# Surrogate-model predictions (not calculations)

formula & method & remark & static dielectric constant \\
\hline
amorphous Si60Ca27B13 oxynitride with 11% N & ML-r2SCAN meta-GGA & a learned potential made the glass & 6.88 \\